Calculated results with some random noise added

formula & case & theory & binding energy of the complex for neutral defects (positive if bound) [eV] \\
\hline
gallium nitride & Al–B complex (AlGa–BGa) & approximate DFT-HSE06 & -0.22 \\